Approximate values from a learned model.

| compound | space group | system | theory | remark | result |
|---|---|---|---|---|---|
| R-3m KDyS2(10-14) on P-31m CaSb2O6(10-12) | - | - | ML-r²SCAN+rVV10 with HSE06 band edges | 4f levels left out | hole barrier from KDyS2 into CaSb2O6 2.55 eV |
| MnHgTe2 | Pmma | (011) surface | ML-r²SCAN+rVV10 | - | surface energy γ 0.32 J/m2 |
| Ca3V8As3Ir3O25 | C2/m, no. 12 | - | ML-r2SCAN | - | shear modulus 55 GPa |
| amorphous Ag23Si9Sb17Se51 (at.%) | - | - | ML-r²SCAN with HSE06's shift | a learned potential made the glass; this method failed a lab check | predicted band gap energy by the Tauc method 1.25 eV |
| Ga9Sb4As4N | P1 | - | ML-r2SCAN | - | α_V/3 at 300 K 7.1 ppm/°C |
| interface of Si0.0625Ge0.9375 with Ge, strained to InP (001) | - | - | ML-HSE06 + spin-orbit coupling | this method failed a lab check | electron barrier from Si0.0625Ge0.9375 into Ge -0.01 eV |
| C12H12Cl2N4O4Pd | Cc | - | ML-r2SCAN | - | hole effective mass 15.0 m0 |
| amorphous In2O3–SiO2–ZnO (86.9 mol% In2O3, 7.5 mol% SiO2, 5.6 mol% ZnO) | - | - | ML-r²SCAN+rVV10 | a learned potential made the glass | tensile modulus 107 GPa |
| CsTlCoBr4 | P21/m, no. 11 | - | ML-HSE06 | - | predicted VBM–CBM gap 3.85 eV |
| CaRh2Sn4 | Pnma, no. 62 | (001) facet | ML-r2SCAN | - | surface energy γ 0.87 J/m2 |
| body-centered cubic W(110) deposited on Bi2Se3(0001) | - | - | ML-r²SCAN+rVV10 | this method failed a lab check | ideal work of separation 2.25 J/m2 |
| Ti2AsO | P-6m2, no. 187 | (0001) facet | ML-r2SCAN | - | E_vac − E_F 4.64 eV |